Y3Au3Ga8 (C2/m) | ML-DFT-r2SCAN | universal anisotropic index 0.6
Sr2Ga2O5 (Ima2) | ML-DFT-r2SCAN | highest piezoelectric harvester figure of merit 6.4 GPa
BaAg2SnSe4 (I222), interstitial H, in the growth that favours it most | ML-r2SCAN+rVV10 with HSE06 band edges (remark: further charges may be stable) | ΔE$_{f}$(q = -1) with the Fermi energy at the VBM 1.8 eV
SrHBr (001)/KErTe$_{2}$ (10-14) junction | ML-r2SCAN+rVV10 with HSE06 band edges (remark: 4f levels left out) | conduction band step from KErTe$_{2}$ to SrHBr 0.8 eV
Sr$_{2}$Au$_{2}$O$_{5}$ (No. 12) | ML-DFT-r2SCAN | maximum polar LO phonon wavenumber 687 cm-1
Zn$_{2}$Cu$_{5}$Ni$_{2}$Pd$_{4}$Au$_{3}$ (No. 147) | ML-DFT-r2SCAN | v$_{F}$,rms 5.4 ×10⁵ m/s
BaPd$_{3}$AsP (No. 63) | ML-DFT-r2SCAN | ρλ 24 ×10⁻¹⁶ Ω m²
ZnSb (No. 61), Mg on the Sb site ($\mathrm{Mg_{Sb}}$), in the growth that favours it most | ML-r2SCAN with HSE06 band edges (remark: further charges may be stable) | ΔE$_{f}$(q = -1) with the Fermi energy at the VBM 1.4 eV
Hf$_{3}$Ga$_{2}$GeO$_{11}$ (No. 61) | ML-DFT-r2SCAN | E$_{b}$ (hole polaron) 430 meV
Mn$_{5}$ZnHg$_{2}$Au$_{6}$ (No. 194) | ML-DFT-r2SCAN | maximum ρλ over the transport axes 22 ×10⁻¹⁶ Ω m²
Rh$_{2}$La$_{3}$B$_{2}$ (No. 12) | ML-DFT-r2SCAN | absorptive part of the interband relative permittivity at 0.75 eV 42
La3Au2Sb4 (C2/m) | ML-DFT-r2SCAN | product of bulk resistivity and mean free path (ρ$_{0λ}$) along the optimal axis 30 ×10⁻¹⁶ Ω m²